Surrogate-model predictions

Compound; Theory; Remark; Work of separation [J/m²]
cubic YSe(100) with a cubic RuAl(100) overlayer; estimated r²SCAN+rVV10; -; 2.98
β-Ba₂TiO₄(010) with a tetragonal MoSi₂(101) overlayer; estimated r²SCAN+rVV10; this method failed a lab check: work of separation; 1.06
Pm-3m HfIr3(110) on Fd-3m YPt2(110); estimated r²SCAN+rVV10; -; 4.79
tetragonal VNi₃(001) with a cubic LaRu₂(110) overlayer; estimated r²SCAN+rVV10; -; 4.47
Re(0001) on a wolframite-structured InTaO₄(010) substrate; estimated r²SCAN+rVV10; this method failed a lab check: a work of adhesion's change between two substrates; 1.89
rhombohedral CuInO₂(011̄2) with a TaN(112̄0) (P6̄m2) overlayer; estimated r²SCAN+rVV10; this method failed a lab check: work of separation; 2.1
C15 MgCu₂(111) with a tetragonal Ti₃Ge(110) overlayer; estimated r²SCAN+rVV10; -; 2.95
cubic Li₂S(111) with an orthorhombic YF₃(101) overlayer; estimated r²SCAN+rVV10; -; 0.71
Ga(010) on LiGaO2(100) (β-NaFeO2 structure); estimated r²SCAN+rVV10; this method failed a lab check: a work of adhesion's change between two substrates; 1.66
rhombohedral ScCl₃(0001) with a cubic CdTe(110) overlayer; estimated r²SCAN+rVV10; -; 0.14
cubic Ca(111) with a hexagonal Nb₃S₄(101̄0) overlayer; estimated r²SCAN+rVV10; -; 1.9
Fm-3m HoTe(100) on F-43m ZnSe(110); estimated r²SCAN+rVV10; this method failed a lab check: work of separation; 0.59
hexagonal WN(101̄0) with a fcc Pd(111) overlayer; estimated r²SCAN+rVV10; -; 2.42
rhombohedral Ba₃As₂O₈(011̄2) with a hexagonal Sc₅Si₃(101̄0) overlayer; estimated r²SCAN+rVV10; this method failed a lab check: work of separation; 1.35
cubic TbNiSb(110) with a B2 YAg(111) overlayer; estimated r²SCAN+rVV10; this method failed a lab check: work of separation; 2.24
hexagonal LaGa₂(101̄1) with a hexagonal ScTe(101̄3) overlayer; estimated r²SCAN+rVV10; -; 1.75